Compound  Theory  Remark  Result
monoclinic SrAl4O7(001)/InSe(0001) (P6_3/mmc) stack  ML-r2SCAN+rVV10 with HSE06 band edges  -  valence-band offset (SrAl4O7 minus InSe) -1.4 eV
cubic ZnGa2O4(100)/tetragonal CuGaS2(110) stack  ML-r2SCAN+rVV10 with HSE06 band edges  -  valence-band offset (ZnGa2O4 minus CuGaS2) -2.9 eV
hexagonal CuI(11-20)/tetragonal Ba4Sb2O(101) stack  ML-r2SCAN+rVV10 with HSE06 band edges  -  valence-band offset (CuI minus Ba4Sb2O) -1.1 eV
cubic NaBr(110)/monoclinic BiScO3(010) stack  ML-r2SCAN+rVV10 with HSE06 band edges  -  valence-band offset (NaBr minus BiScO3) -0.3 eV
TiO2(101) (I4_1/amd)/tetragonal LaOF(001) stack  ML-r2SCAN+rVV10 with HSE06 band edges  -  valence-band offset (TiO2 minus LaOF) -0.7 eV
α-Ge3N4(10-10)/hexagonal Na3P(0001) stack  ML-r2SCAN+rVV10 with HSE06 band edges  -  valence-band offset (Ge3N4 minus Na3P) -1.1 eV
Fm-3m Mg2Sn(110) on Cmc21 HfGeTe4(010), fit 2  ML-r2SCAN+rVV10 with HSE06 band edges  -  valence-band offset (Mg2Sn minus HfGeTe4) 0.5 eV
tetragonal Cu2CdGeSe4(001)/tetragonal AlInAs2(001) [zincblende (100)] stack  ML-r2SCAN+rVV10 with HSE06 band edges  -  valence-band offset (Cu2CdGeSe4 minus AlInAs2) -0.7 eV
P4/nmm LaSF(001) on I41/a HfGeO4(112)  ML-r2SCAN+rVV10 with HSE06 band edges  -  valence-band offset (LaSF minus HfGeO4) 1.5 eV
zinc-blende BeTe(111)B/rhombohedral RbLaS2(0001) stack, coincidence cell 3  ML-r2SCAN+rVV10 with HSE06 band edges  -  valence-band offset (BeTe minus RbLaS2) 0.0 eV
cubic MgAl2O4(100)/MoS3(100) (Pnma) stack  ML-r2SCAN+rVV10 with HSE06 band edges  -  valence-band offset (MgAl2O4 minus MoS3) -3.0 eV
monoclinic HfZrO4(001) [ferroelectric hafnia (100)]/thortveitite-type In2Si2O7(110) stack  ML-r2SCAN+rVV10 with HSE06 band edges  -  valence-band offset (HfZrO4 minus In2Si2O7) 0.5 eV
Pbcm CaNb2O4(100) on P4/nmm WO3(001)  ML-r2SCAN+rVV10 with HSE06 band edges  -  valence-band offset (CaNb2O4 minus WO3) 2.2 eV
tetragonal Ba2OTe(001)/orthorhombic SnS(100) stack  ML-r2SCAN+rVV10 with HSE06 band edges  -  valence-band offset (Ba2OTe minus SnS) -0.3 eV
cubic CsPbBr3(100)/trigonal HfS2(0001) stack  ML-r2SCAN+rVV10 with HSE06 band edges  -  valence-band offset (CsPbBr3 minus HfS2) 1.9 eV
perovskite GdGaO3(100)/trigonal TiS2(0001) stack  ML-r2SCAN+rVV10 with HSE06 band edges  4f levels left out  valence-band offset (GdGaO3 minus TiS2) -1.6 eV
trigonal CaO2H2(0001)/orthorhombic GeAsSe(001) stack  ML-r2SCAN+rVV10 with HSE06 band edges  -  valence-band offset (CaO2H2 minus GeAsSe) -0.2 eV
I4/mmm Rb2HgO2(001) on R-3m GaGeTe(0001)  ML-r2SCAN+rVV10 with HSE06 band edges  -  valence-band offset (Rb2HgO2 minus GaGeTe) -0.1 eV
monoclinic Y2MoO6(110)/tetragonal CuGaS2(103) stack  ML-r2SCAN+rVV10 with HSE06 band edges  -  valence-band offset (Y2MoO6 minus CuGaS2) -2.2 eV
orthorhombic ScAlN2(100) [wurtzite (11-20)]/hexagonal BeO(10-10) stack  ML-r2SCAN+rVV10 with HSE06 band edges  -  valence-band offset (ScAlN2 minus BeO) 2.9 eV
rhombohedral YOF(0001)/monoclinic NiPS3(001) stack  ML-r2SCAN+rVV10 with HSE06 band edges  -  valence-band offset (YOF minus NiPS3) -0.6 eV
β-Zr2N2S(0001)/cubic HfPdSn(110) stack  ML-r2SCAN+rVV10 with HSE06 band edges  -  valence-band offset (Zr2N2S minus HfPdSn) -1.2 eV
monoclinic Nb2O5(100)/rhombohedral ZnPtF6(01-12) stack  ML-r2SCAN+rVV10 with HSE06 band edges  -  valence-band offset (Nb2O5 minus ZnPtF6) 0.4 eV
R-3m RbDyO2(10-14) on P63mc GaN(11-20)  ML-r2SCAN+rVV10 with HSE06 band edges  4f levels left out  valence-band offset (RbDyO2 minus GaN) -1.3 eV
Fm-3m NaH(100) on P21/m TiS3(001)  ML-r2SCAN+rVV10 with HSE06 band edges  -  valence-band offset (NaH minus TiS3) 0.2 eV
Fd-3m ZnGa2O4(110) on Pm-3m Mg3NF3(100)  ML-r2SCAN+rVV10 with HSE06 band edges  -  valence-band offset (ZnGa2O4 minus Mg3NF3) -1.5 eV
P-3m1 CaZn2P2(0001) on Fddd BaAu2P4(001)  ML-r2SCAN+rVV10 with HSE06 band edges  -  valence-band offset (CaZn2P2 minus BaAu2P4) 0.1 eV
scheelite-type ZrGeO4(001)/orthorhombic Si2N2O(110) stack  ML-r2SCAN+rVV10 with HSE06 band edges  -  valence-band offset (ZrGeO4 minus Si2N2O) -1.8 eV
Fm-3m Rb2PtCl6(111) on Pnma ScAlO3(100)  ML-r2SCAN+rVV10 with HSE06 band edges  -  valence-band offset (Rb2PtCl6 minus ScAlO3) -0.1 eV
α-Li3N(10-10)/tetragonal CuInS2(110) stack  ML-r2SCAN+rVV10 with HSE06 band edges  -  valence-band offset (Li3N minus CuInS2) 0.2 eV
TiO2(112) (I4_1/amd)/trigonal CaMg2As2(0001) stack  ML-r2SCAN+rVV10 with HSE06 band edges  -  valence-band offset (TiO2 minus CaMg2As2) -3.5 eV
Fm-3m KBr(100) on I4/mcm RbN3(101)  ML-r2SCAN+rVV10 with HSE06 band edges  -  valence-band offset (KBr minus RbN3) -0.6 eV